ML estimates for possibly hypothetical materials (not first-principles results):

| Formula | Space group | Functional | B_0 [GPa] |
|---|---|---|---|
| Ti2NbNi12Al | P-6m2, hexagonal | ML-r2SCAN meta-GGA | 217 |
| BaCaCuGa | R3m, rhombohedral | ML-r2SCAN+rVV10 | 21.1 |
| LaPd6P4 | P-6m2, hexagonal | ML-r2SCAN meta-GGA | 154 |
| Ag3InSn2 | Cmcm, orthorhombic | ML-r2SCAN meta-GGA | 68 |
| Mg7(HPO4)4(PO4)2 | P-1, triclinic | ML-r2SCAN meta-GGA | 97 |
| Ag8Bi3PIr3Au6 | P21, monoclinic | ML-DFT (PBEsol) | 126 |
| Ca3Sc2O6 | I4/mmm, tetragonal | ML-r2SCAN+rVV10 | 122 |
| RbMoReO7 | Pm | ML-r2SCAN+U+rVV10 | 33.2 |
| (SeF3)(BF4) | R3, rhombohedral | ML-r2SCAN+rVV10 | 15.0 |
| ordered Ta0.5Nb0.5Rh2 | P4/mmm, tetragonal | ML-r2SCAN meta-GGA | 256 |
| Y2RhCuAg4 | Amm2 | ML-r2SCAN meta-GGA | 98 |
| MnPt8 | C2/m, monoclinic | ML-r2SCAN meta-GGA | 250 |
| YAu5Sn7 | Imm2, orthorhombic | ML-r2SCAN meta-GGA | 78 |
| Hf2Ti4V4Ag2N5 | Cmc21 | ML-r2SCAN meta-GGA | 190 |
| Co2AgPd2Rh11 | P-3m1, trigonal | ML-r2SCAN meta-GGA | 229 |
| CrTa2Se2S4 | R3m | ML-r2SCAN+rVV10 | 47.4 |